Source of all values: a machine-learned model estimating the named method's output, not calculations or measurements. Some random noise has been added.

Method: ML-predicted hybrid DFT (HSE06); property: E_b (positive means attraction) for neutral pair from neutral constituents; structure: the (Cr_i + Fe_Si) complex in zinc-blende SiGe (compositionally ordered alloy); value: about 1.9 eV.
At the ML-predicted hybrid DFT (HSE06) level, the binding energy (positive if they attract) (between neutral defects) for La on Si's site next to interstitial Li in diamond cubic Si (Fd-3m) is 1.81 eV.
According to ML-predicted hybrid DFT (HSE06), the incremental binding energy (separate cluster and interstitial minus the combined complex, all neutral) for a single silver interstitial held at the vacancy-centred N4V cluster in diamond cubic Si (Fd-3m) equals 1.91 eV.
[ML-predicted hybrid DFT (HSE06)] The capture energy (drop in energy on adding one neutral interstitial to the neutral cluster) for the complex formed when platinum at an interstitial site joins the vacancy-dopant cluster B2V in diamond-cubic Ge (Fd-3m, no. 227) is about 4.2 eV.
Using ML-predicted hybrid DFT (HSE06), we find that the overall cluster binding energy (all species neutral, positive when more stable than the fully separated parts) for a cluster of two Bi and two C substituted next to a vacancy in Si is 4.90 eV.
According to ML-predicted hybrid DFT (HSE06), the total binding energy (fully separated minus clustered, neutral charge states throughout) for the dopant-decorated vacancy NGa2V in diamond cubic Si (Fd-3m) equals 4.7 eV.
For germanium containing tantalum at an interstitial site attached to a single C3V defect, the interstitial detachment energy (cost of moving the added interstitial far from the cluster, all species neutral) at the ML-predicted hybrid DFT (HSE06) level of theory is 5.67 eV.
If ML-predicted hybrid DFT (HSE06) is used for cobalt in an interstitial position neighboring a barium substitutional in α-germanium, the resulting E_bind (neutral defects, positive means attraction) is 2.04 eV.
The entry for Bi(Ge)-Te(Ge) in Ge records the ML-predicted hybrid DFT (HSE06) pairing energy (positive means attraction) for neutral pair from neutral constituents as 0.88 eV.
Question: For the complex formed by germanium-site magnesium and silicon-site palladium (Mg(Ge)–Pd(Si)) in zinc-blende SiGe (alloy in an ordered configuration), what is the pair binding energy (neutral defects, positive = bound) in ML-predicted hybrid DFT (HSE06)? Answer: 1.8 eV.
